Estimates, from a fitted model

# ML-estimated volume per atom [Å³]; ML-estimated formation enthalpy [eV per atom]
U2NiTe4 (uranium nickel telluride) is 27.0 -0.88
H4LiNaO6U is 11.15 -1.97
TiThS3 (titanium thorium sulfide) is 20.3 -1.96
UTe2ZnO8 is 14.66 -1.95
Cs9Rb2Th3GeF27 is 21.3 -3.54